A fitted model's guesses (not simulated directly).

ML-r2SCAN with HSE06's shift predicts that amorphous Ta44Y29Si27 oxide (remark: a learned potential made the glass; this method failed a lab check) has an estimated Tauc gap of 5.08 eV.
ML-r2SCAN with HSE06's shift predicts that non-crystalline Al$_{12}$Sn$_9$Se$_{59}$Te$_{20}$ (remark: a learned potential made the glass; this method failed a lab check) has an estimated Tauc gap of 0.93 eV.
ML-r2SCAN with HSE06's shift gives non-crystalline Si$_{0.8}$Ca$_{0.2}$O$_{0.506}$N$_{0.862}$ (remark: a learned potential made the glass; this method failed a lab check) an estimated Tauc gap of 4.90 eV.
ML-r2SCAN with HSE06's shift predicts that non-crystalline Si$_{51}$Te$_{25}$In$_{24}$ (remark: a learned potential made the glass; this method failed a lab check) has an estimated Tauc gap of 0.64 eV.
ML-r2SCAN with HSE06's shift gives amorphous Sb19Ge7P12Te62 (remark: a learned potential made the glass; this method failed a lab check) an estimated Tauc gap of 0.57 eV.
ML-r2SCAN with HSE06's shift gives non-crystalline Zr$_{0.73}$Y$_{0.14}$Hf$_{0.13}$O$_{0.772}$N$_{0.772}$ (remark: a learned potential made the glass; this method failed a lab check) an estimated Tauc gap of 3.03 eV.
ML-r2SCAN with HSE06's shift predicts that non-crystalline 48.9SnO$_2$–13.6In$_2$O$_3$–19.3TiO$_2$–18.2SiO$_2$ (mol%) (remark: a learned potential made the glass; this method failed a lab check) has an estimated Tauc gap of 3.34 eV.
ML-r2SCAN with HSE06's shift predicts that amorphous Si59Al26Y15 oxide (remark: a learned potential made the glass; this method failed a lab check) has an estimated Tauc gap of 6.57 eV.